Estimates from a network trained on simulations for real and hypothetical materials:

With an ML model of a dielectric-dependent hybrid + SOC, we obtain for the junction between β-Al1.25In0.5Ga0.25O3 and β-Al1.5In0.25Ga0.25O3, strained to β-AlIn0.25Ga0.75O3 (−201) (remark: this method failed a lab check) an Ec(β-Al1.5In0.25Ga0.25O3) - Ec(β-Al1.25In0.5Ga0.25O3) of 0.39 eV. Calculations on the (11-20) surface of Y6FeSe2 (space group P-62m) with ML-DFT (r2SCAN) yield an E_ads of OH (r2SCAN) of -2.94 eV. Calculations on I4/mmm SrO2(001) on P42/mmc PtS(110), fit 2 with ML-r2SCAN+rVV10 with HSE06 band edges yield an Ev(SrO2) - Ev(PtS) of -1.26 eV. Calculations on KYHf2O6 (space group P2/m) with ML-r2SCAN0 yield a high-frequency dielectric constant of 3.18.